These calculated values have been blurred a little, so none is exact

When O on C's site next to interstitial N in 4H-SiC is calculated with approximate HSE06 (remark: O_C–N_i(+1) can rearrange into a lower defect; O_C–N_i can rearrange into a lower defect; N_i can rearrange into a lower defect), the binding energy when E_F lies at mid-gap is 2.58 eV.
When W in place of one In atom beside N replacing an O atom in InGaZnO4 (P2/m) (an ordered alloy) is calculated with approximate HSE06, the binding energy evaluated at the conduction band's bottom is 1.11 eV.
We ran approximate HSE06 on a vacancy of Sc next to interstitial H in bixbyite Sc2O3 and found that its binding energy (positive if they attract) (v_Sc(-1) + H_i(+1) → v_Sc–H_i(0)) is 1.16 eV.
When substitutional N on the As sublattice next to substitutional O on the As sublattice in zinc-blende GaAs (F-43m) is calculated with approximate HSE06, the binding energy, neutral complex from neutral partners is 0.83 eV.
We ran approximate HSE06 on Ca on the Al site paired with a H_i interstitial in α-Al2O3 and found that its pair binding energy at total charge +2 is 0.15 eV.
We ran approximate HSE06 on the C_i-H_i pair in diamond cubic Si (Fd-3m) and found that its binding energy associated with C_i(0) + H_i(0) → C_i–H_i(0) is 2.89 eV.
When C on O's site next to Zn on Ga's site in β-Ga2O3 is calculated with approximate HSE06, the energy gain upon C_O(+1) + Zn_Ga(-1) → C_O–Zn_Ga(0) is 1.06 eV.
We ran approximate HSE06 on B on the Si sublattice immediately neighbouring the Si monovacancy in zinc-blende SiGe (F-43m) (an ordered alloy) (remark: B_Si–v_Si can rearrange into a lower defect; B_Si(-1) can rearrange into a lower defect) and found that its binding energy, neutral complex from neutral partners is 0.51 eV.
When an aluminum atom occupying a zinc site paired with sodium substituting for zinc in wurtzite ZnO is calculated with approximate HSE06 (remark: a level of Na_Zn may be missing), the binding energy (positive if they attract) (Al_Zn(+1) + Na_Zn(-1) → Al_Zn–Na_Zn(0)) is 0.57 eV.
When the S_O-V_O complex in monoclinic HfO2 is calculated with approximate HSE06 (remark: a level of S_O–v_O may be missing), the E_B (neutral) is 0.3 eV.
When sodium replacing a tin atom paired with yttrium in place of one tin atom in α-SnO (P4/nmm) is calculated with approximate HSE06, the binding energy (positive if they attract) (between neutral defects) is 0.75 eV.
We ran approximate HSE06 on the N_O substitutional defect in the first coordination shell of one Al atom in place of a host Mg atom in periclase (MgO) (remark: Al_Mg–N_O(+4) may not be converged) and found that its energy gain upon Al_Mg(+1) + N_O(+3) → Al_Mg–N_O(+4) is -0.03 eV.
We ran approximate HSE06 on C replacing a Si atom paired with an extra, interstitial H atom in quartz (SiO2) (P3221) and found that its reaction energy gain for C_Si(0) + H_i(+1) → C_Si–H_i(+1) is 1.46 eV.
We ran approximate HSE06 on a complex of a Si_Ga substitution and a Zn atom occupying a Ga site in cubic GaP and found that its association energy for Si_Ga(+1) + Zn_Ga(-1) → Si_Ga–Zn_Ga(0) is 0.71 eV.
When a complex of substitutional Zn on the Al sublattice and a Zn atom occupying an Al site in wurtzite AlN is calculated with approximate HSE06, the complex binding energy for total charge +1 is 0.32 eV.
We ran approximate HSE06 on a single Mn atom replacing Ga in the first coordination shell of substitutional B on the Ga site in wurtzite GaN and found that its binding energy with the Fermi level at mid-gap is 0.31 eV.
When the Ti_Si-V_N pair in β-Si3N4 is calculated with approximate HSE06, the binding energy when E_F lies at mid-gap is 1.87 eV.
We ran approximate HSE06 on Ge on Zr's site next to Nb on Zr's site in monoclinic ZrO2 (P21/c) and found that its complex binding energy for total charge -2 is -0.27 eV.
When the F_O-V_O pair in Si2N2O (Cmc21) is calculated with approximate HSE06, the binding energy (attraction positive) for F_O(+1) + v_O(0) → F_O–v_O(+1) is 0.26 eV.
We ran approximate HSE06 on N at a site normally held by S paired with substitutional N on the S site at nearest-neighbour distance in 2H-WS2 (P63/mmc) (remark: N_S–N_S(-2) has its parts in two layers) and found that its binding energy of the pair in charge state -2 is 0.21 eV.
When a vacancy on the Y site beside a Ge atom occupying an Y site in bixbyite Y2O3 is calculated with approximate HSE06, the binding energy of the complex formed via Ge_Y(+1) + v_Y(-3) → Ge_Y–v_Y(-2) is 0.68 eV.
When a silicon atom occupying an indium site beside nitrogen replacing a phosphorus atom in zinc-blende InP is calculated with approximate HSE06, the binding energy in the neutral charge state is -0.35 eV.
When a C atom occupying an O site paired with Y in place of one Zr atom in HfZrO4 (Pc) (an ordered alloy) is calculated with approximate HSE06, the energy released by the reaction C_O(+3) + Y_Zr(-1) → C_O–Y_Zr(+2) is 0.33 eV.
When N on O's site next to a vacancy of O in HfSiO4 (I41/amd) is calculated with approximate HSE06, the binding energy of the complex formed via N_O(0) + v_O(+2) → N_O–v_O(+2) is 0.3 eV.
When the Zn_Ga substitutional defect adjacent to an extra H atom between lattice sites in In0.5Ga0.5As, with In and Ga in alternate (001) planes (the real alloy is mostly random) is calculated with approximate HSE06, the charge-neutral pair binding energy is 1.07 eV.
When a zirconium atom occupying a lanthanum site paired with an oxygen interstitial in A-La2O3 is calculated with approximate HSE06 (remark: the host may rearrange around Zr_La–O_i(-3)), the pair binding energy (Zr_La(-1) + O_i(-2) → Zr_La–O_i(-3)) is 0.78 eV.
When the 1NN complex of substitutional P on the Te site with substitutional Cl on the Te site in zinc-blende CdTe (F-43m) is calculated with approximate HSE06, the binding energy (positive if they attract) (Cl_Te(+1) + P_Te(-1) → Cl_Te–P_Te(0)) is 0.28 eV.
We ran approximate HSE06 on substitutional boron on the carbon sublattice paired with magnesium substituting for carbon in diamond (C) and found that its binding energy of the neutral pair is 3.24 eV.